Rough figures, taken from calculations and perturbed at random

Formula & Space group & Case & Theory & Remark & Result \\
\hline
BN & F-43m & C on N's site & approximate HSE06 & - & +1/0 transition level relative to the CBM (downward) 5.7 eV \\
2H-MoS2 & P63/mmc & Re occupying one Mo site in the first coordination shell of the Mo vacancy & approximate HSE06 & - & 0/-1 transition level relative to the CBM (downward) 1.37 eV \\
wurtzite GaN & P63mc & C on Ga's site next to a vacancy of Ga & approximate HSE06 & - & charge transition level (0/-1) below the conduction band minimum 1.69 eV \\
HfSiO4 & I41/amd & first-neighbour pair formed by an empty O lattice site and the N_O substitutional defect & approximate HSE06 & - & ε(-1/-3) measured down from the conduction band edge 0.64 eV \\
m-HfO2 & - & Si on Hf's site next to Ti on Hf's site & approximate HSE06 & some electrons of Si_Hf–Ti_Hf(-3) may be the host's own & transition level below conduction band (-2/-3) -0.24 eV \\
3C-SiC & F-43m & vacant C site beside substitutional N on the C sublattice & approximate HSE06 & - & +1/0 thermodynamic level below the CBM 0.06 eV \\
cassiterite (SnO2) & - & nearest-neighbour configuration of the Zn_Sn substitutional defect and Al at a site normally held by Sn & approximate HSE06 & the host may rearrange around Al_Sn–Zn_Sn(0); the host may rearrange around Al_Sn–Zn_Sn(-1) & depth of the 0/-1 level below the CBM 1.46 eV \\
β-Ga2O3 & C2/m & N replacing an O atom beside Ca substituting for Ga & approximate HSE06 & - & depth of the -1/-2 level below the CBM 1.25 eV \\
wurtzite BeO & - & F in place of one O atom paired with a F atom occupying an O site & approximate HSE06 & - & CBM-referenced depth of ε(0/-2) 1.43 eV \\